Surrogate-model predictions

Formula & Space group & Case & Theory & Migration barrier [eV] \\
\hline
Cu$_{2}$O & Pn$\bar{3}$m, cubic & migration of the Zn interstitial, cuprite, 2+ charge state & ML-predicted r2SCAN meta-GGA & 0.22 \\
Si3N4 & P63/m & C migration by the interstitial mechanism, β-phase, charge 0 & estimated HSE06 hybrid DFT & 1.14 \\
ZrO$_{2}$ & P2$_{1}$/c, monoclinic & migration of the vanadium interstitial, monoclinic, 2+ charge state & surrogate HSE06 hybrid DFT & 2.67 \\
GaN & P6$_{3}$mc, hexagonal & migration of the Mn interstitial, wurtzite, neutral charge state & ML-predicted r2SCAN meta-GGA & 0.9 \\
SiC & P6$_{3}$mc, hexagonal & vacancy-assisted diffusion of substitutional Ni on Si sites, 4H, 2- charge state & ML-predicted r2SCAN meta-GGA & 3.39 \\
Ru & P6$_{3}$/mmc, hexagonal & vacancy-assisted diffusion of substitutional Ca on Ru sites, hcp & ML-estimated r2SCAN meta-GGA & 2.47 \\
HfSiO$_{4}$ & I4$_{1}$/amd, tetragonal & migration of the Ru interstitial, zircon-type, neutral charge state & surrogate r2SCAN meta-GGA & 0.97 \\
Ge & Fd$\bar{3}$m, cubic & migration of the Mn interstitial, diamond-cubic, 1+ charge state & ML-estimated r2SCAN meta-GGA & 0.38 \\
Ti & P6$_{3}$/mmc, hexagonal & vacancy-assisted diffusion of substitutional Se on Ti sites, hcp & ML-estimated r2SCAN meta-GGA & 1.07 \\
BeO & P6$_{3}$mc, hexagonal & vacancy-assisted diffusion of substitutional P on O sites, wurtzite, 3+ charge state & ML-estimated r2SCAN meta-GGA & 2.68 \\
ZnO & P6$_{3}$mc, hexagonal & migration of the As interstitial, wurtzite, 1- charge state & surrogate HSE06 hybrid DFT & 0.99 \\
C & Fd-3m & Si migration by the interstitial mechanism, diamond-cubic, charge -2 & surrogate r2SCAN meta-GGA & 4.54 \\
LiTaO3 & R3c & Nb migration by the interstitial mechanism, rhombohedral, charge +3 & ML-predicted HSE06 hybrid DFT & 2.47 \\
SnO$_{2}$ & P4$_{2}$/mnm, tetragonal & migration of the In interstitial, rutile, 1+ charge state & ML-estimated r2SCAN meta-GGA & 0.58 \\
NiSi & Pnma, orthorhombic & vacancy-assisted diffusion of substitutional Pt on Si sites, orthorhombic & ML-predicted r2SCAN meta-GGA & 1.91 \\
GaAs & F$\bar{4}$3m, cubic & migration of the Re interstitial, zinc-blende, 1- charge state & ML-HSE06 hybrid DFT & 1.28 \\